# Approximate values from a learned model for real and hypothetical materials

InGaAs2(001) with a CoZn13 overlayer was studied in ML-DFT-r2SCAN, where its areal energy density of the interface equals 0.67 J/m².
Within ML-DFT-r2SCAN, Ti5Ge3 on Ge(110) is found to have an areal energy density of the interface of 0.85 J/m².
ZnSe(110) with a HfB2 overlayer was studied in ML-DFT-r2SCAN, where its areal energy density of the interface equals 1.35 J/m².
Within ML-DFT-r2SCAN, CdZnTe2(110) with a VB2 overlayer is found to have an areal energy density of the interface of 1.73 J/m².
CdZnTe2(110) with a ZrCu5 overlayer was studied in ML-DFT-r2SCAN, where its areal energy density of the interface equals 0.62 J/m².
Pd2As on BP(001) was studied in ML-DFT-r2SCAN, where its areal energy density of the interface equals 0.73 J/m².
Within ML-DFT-r2SCAN, Ta2Ni on AlP(110) is found to have an areal energy density of the interface of 0.92 J/m².
ZnO(000-1) with a Cu2As overlayer was studied in ML-DFT-r2SCAN, where its areal energy density of the interface equals 0.89 J/m².
ZnO(10-10) with a LaSi2 overlayer was studied in ML-DFT-r2SCAN, where its areal energy density of the interface equals -2.70 J/m².
Within ML-DFT-r2SCAN, AlN(0001) with a Zr2Si overlayer is found to have an areal energy density of the interface of 1.99 J/m².
NiBi2 on AlP(001) was studied in ML-DFT-r2SCAN, where its areal energy density of the interface equals 0.73 J/m².
α-Ga2O3(11-20) with a V3Ge overlayer was studied in ML-DFT-r2SCAN, where its areal energy density of the interface equals -1.59 J/m².
Si(001) with a W5Si3 overlayer, with interfacial Ag was studied in ML-DFT-r2SCAN, where its areal energy density of the interface equals 1.53 J/m².
CdSe(0001) with a Zr3Co overlayer was studied in ML-DFT-r2SCAN, where its areal energy density of the interface equals -0.84 J/m².
In2AsP(001) with a MoAl5 overlayer was studied in ML-DFT-r2SCAN, where its areal energy density of the interface equals 0.92 J/m².
Within ML-DFT-r2SCAN, Ca3Au on GaP(001) is found to have an areal energy density of the interface of -1.16 J/m².
4H-SiC(000-1) with a Ni2Ge overlayer was studied in ML-DFT-r2SCAN, where its areal energy density of the interface equals 1.42 J/m².
AlSb(110) with a TiAl2 overlayer was studied in ML-DFT-r2SCAN, where its areal energy density of the interface equals 1.23 J/m².
Within ML-DFT-r2SCAN, ZnO(000-1) with an YH2 overlayer is found to have an areal energy density of the interface of -4.97 J/m².
InAs(001) with a ZrGa2 overlayer was studied in ML-DFT-r2SCAN, where its areal energy density of the interface equals 0.53 J/m².
CdS(10-10) with an ErSi overlayer was studied in ML-DFT-r2SCAN, where its areal energy density of the interface equals -1.25 J/m².
Within ML-DFT-r2SCAN, 6H-SiC(0001) with a BeAu overlayer is found to have an areal energy density of the interface of 1.53 J/m².
Within ML-DFT-r2SCAN, La2Sn5 on Si(110), with segregated Y is found to have an areal energy density of the interface of 0.09 J/m².
Within ML-DFT-r2SCAN, diamond(110) with a ScNi2Ga overlayer is found to have an areal energy density of the interface of 3.49 J/m².